Learned estimates of DFT results:

According to ML-r²SCAN, orthorhombic K$_{2}$CuAsSe$_{4}$ in Fddd has an effective mass of a hole (m*$_{h}$) of 1.76 m_0.
At the ML-r2SCAN+rVV10 level, TiCl5 in P2/m shows an effective mass of a hole (m*$_{h}$) of 4.3 m_0.
According to ML-r²SCAN, Ag2AlO2F in Cmcm has an effective mass of a hole (m*$_{h}$) of 2.01 m_0.
At the ML-r2SCAN+U level, Co3Re3NiSnHgF24 in Pm shows an effective mass of a hole (m*$_{h}$) of 18.6 m_0.